Formula, Space group, Case, Method, Specific surface energy [J/m²]
ordered Ta₀.₅Nb₀.₅TeAt₃, "P4/mbm, #127", (201) surface plane, ML-r2SCAN+rVV10, 0.17